Machine-learning estimates for materials that may not exist (not simulated directly).

ML-r2SCAN with HSE06 band edges run on monoclinic indium tantalate [P2/c, No. 13], Ta_i center (remark: further charges may be stable) finished: charge-state transition level (0/+) referenced to the VBM = 4.53 eV
ML-r2SCAN+rVV10 with HSE06 band edges run on ZnWTeO6 [P-4], F on O's site (remark: further charges may be stable) finished: charge-state transition level (0/+) referenced to the VBM = 3.52 eV
ML-HSE06 run on Mg2RhH5 [P1], Rh vacancy (remark: further charges may be stable) finished: charge-state transition level (0/+) referenced to the VBM = 0.91 eV
ML-HSE06 run on double perovskite Sr2ZnMoO6 [I4/m, No. 87], Al_Zn center (remark: further charges may be stable) finished: charge-state transition level (0/+) referenced to the VBM = 3.19 eV